Surrogate-model predictions for materials that may not exist (not calculations)

Calculations on a-Si0.82Mg0.18O0.968N0.568 with ML-HSE06 (remark: a learned potential made the glass) yield a predicted gap with tail states of 4.43 eV.
With ML-HSE06, we obtain for a-Al0.46Si0.3La0.24O1.2N0.3 (remark: a learned potential made the glass) a predicted gap with tail states of 4.35 eV.